# Estimates from a network trained on simulations for known or invented materials

At the ML-DFT (r2SCAN) level, GePd2Sn2 (Pmmn) shows an elastic constant C12 of 80 GPa.
At the ML-r2SCAN+rVV10 level, Ba2Be2Sc3 (I4/mmm) shows a spectral extent of optical hyperbolicity of 0.000 eV.
At the ML-r2SCAN+rVV10 level, a film of Pt(001) on Mo-ended CuAl2-type Mo2B(001) (remark: this method failed a lab check) shows an angle of contact of 1 °.
At the ML-r2SCAN+U level, HfO2Zr (P-6) shows a smallest intraband plasma frequency of 0.68 eV.
At the ML-DFT (r2SCAN) level, La2PdPtSb2 (F-43m) shows a slope of Eg versus pressure of 15 meV/GPa.
According to ML-r2SCAN+rVV10, BaSe4SnTl2 (I-42m) has an elastic modulus of 33.1 GPa.
According to ML-DFT (r2SCAN), a (0 0 1)-oriented C13H13NO3S surface (P21) (from the bulk band edges) has an electron affinity χ of 2.09 eV.
According to ML-r2SCAN+rVV10 and r2SCAN, CsGeRbSe3 (P21) has an absolute hydrostatic piezoelectric constant dh of 3.08 pC/N.